| Crystal | Space group | Case | Method | Result |
|---|---|---|---|---|
| triclinic C8H14N4OS | P-1, triclinic | T = 300 K | ML-r2SCAN | phonon thermal conductivity of the isotopically pure crystal 1.50 W/m·K |
| tetragonal ordered Mg0.75Zn0.25Sc2Se4 | P-4m2, tetragonal | T = 300 K | ML-r2SCAN+rVV10 | phonon thermal conductivity of the isotopically pure crystal 6.2 W/m·K |
| Cs3Na2GeP3 | Cmce | at 300 K | ML-r2SCAN+rVV10 | phonon thermal conductivity of the isotopically pure crystal 0.90 W/m·K |
| SrC2 | Immm | temperature: 300 | ML-r2SCAN | average LTC at 300 K excluding isotope scattering, from r2SCAN Boltzmann transport calculations 8.6 W/m·K |
| orthorhombic BeDyLuTa2WN6 | C222_1, orthorhombic | temperature: 300 | ML-r2SCAN | average LTC at 300 K excluding isotope scattering, from r2SCAN Boltzmann transport calculations 20.3 W/m·K |
| rhombohedral YWN3 | R3c, rhombohedral | - | ML-r2SCAN+rVV10 | average LTC at 300 K excluding isotope scattering, from r2SCAN Boltzmann transport calculations 8.7 W/m·K |
| Na2VSi2O7 | C2/c | at 300 K | ML-r2SCAN+U | phonon thermal conductivity of the isotopically pure crystal 3.17 W/m·K |
| Cd2Zn2TeS3 | C2 | - | ML-r2SCAN | average LTC at 300 K excluding isotope scattering, from r2SCAN Boltzmann transport calculations 6.6 W/m·K |
| tetragonal HgAs2 | I4_122, tetragonal | temperature: 300 | ML-r2SCAN+rVV10 | average LTC at 300 K excluding isotope scattering, from r2SCAN Boltzmann transport calculations 1.84 W/m·K |
| Mg2MnNbO6 | P1 | at 300 K | ML-r2SCAN+U | phonon thermal conductivity of the isotopically pure crystal 7.8 W/m·K |
| MgSnP2 | I-42d | temperature: 300 | ML-r2SCAN+rVV10 | average LTC at 300 K excluding isotope scattering, from r2SCAN Boltzmann transport calculations 20.9 W/m·K |
| rhombohedral ordered Na0.5Li1.5Mo3Se3S | R3, rhombohedral | T = 300 K | ML-r2SCAN+rVV10 | phonon thermal conductivity of the isotopically pure crystal 2.20 W/m·K |
| monoclinic HfAgPbAuO6 | C2/c, monoclinic | T = 300 K | ML-r2SCAN | phonon thermal conductivity of the isotopically pure crystal 3.04 W/m·K |
| monoclinic ZnPS3 | C2/m, monoclinic | T = 300 K | ML-r2SCAN+rVV10 | phonon thermal conductivity of the isotopically pure crystal 1.76 W/m·K |
| rhombohedral CaSnS3 | R-3, rhombohedral | - | ML-r2SCAN+rVV10 | average LTC at 300 K excluding isotope scattering, from r2SCAN Boltzmann transport calculations 4.3 W/m·K |
| tetragonal Sr5As2OS | P4/mmm, tetragonal | - | ML-r2SCAN | average LTC at 300 K excluding isotope scattering, from r2SCAN Boltzmann transport calculations 1.60 W/m·K |